{"compound": "BeGaAlO4", "space_group": "Pnma", "system": "Be on Al's site, in the growth that favours it most", "method": "ML-r2SCAN with HSE06 band edges", "remark": "further charges may be stable", "defect formation energy ΔHD,q (q = 0, EF = EV) [eV]": 2.6}
{"compound": "monoclinic SrAlSn2", "space_group": "P21/m", "method": "ML-r²SCAN", "predicted Eg (with SOC) [eV]": 0.0}
{"compound": "monoclinic FrCs2Na3Ga6Cl24", "space_group": "Pc", "method": "ML-r2SCAN+rVV10 shifted to the HSE06 gap", "lowest photon energy with direct absorption coefficient α_dir ≥ 10 μm⁻¹ [eV]": 6.6}
{"compound": "tetragonal Sc4PdZn2", "space_group": "I4/mmm", "method": "ML-r²SCAN", "interband imaginary permittivity ε″ at 3 eV": 10}
{"compound": "hexagonal Ta3Nb2Te3Ru22", "space_group": "P63/mmc", "method": "ML-r²SCAN", "average sound velocity [km s⁻¹]": 3.1}
{"compound": "rhombohedral TiAl8PdPt", "space_group": "R-3m", "method": "ML-r²SCAN", "negative ratio of transverse to axial strain": 0.28}
{"compound": "trigonal Ga2CoBSe4", "space_group": "P3", "method": "ML-r2SCAN+rVV10", "ω_max [cm-1]": 673}
{"compound": "Ta9NbO25", "space_group": "I-4", "method": "ML-r²SCAN", "bulk modulus (K) [GPa]": 186}
{"compound": "monoclinic Y2RhGa", "space_group": "P21/m", "method": "ML-r²SCAN", "lowest principal unscreened plasma frequency [eV]": 2.5}
{"compound": "tetragonal BaGaTe2F", "space_group": "P4/nmm", "method": "ML-r2SCAN+rVV10", "spacing of the two lowest CBs [eV]": 0.7}
{"compound": "YbAuRh", "space_group": "Pbcm", "method": "ML-r²SCAN", "bulk resistivity × electron mean free path [×10⁻¹⁶ Ω m²]": 19}
{"compound": "monoclinic Sc2Fe2C3", "space_group": "C2/m", "method": "ML-r²SCAN", "ρλ figure of merit along the worst transport axis [×10⁻¹⁶ Ω m²]": 56}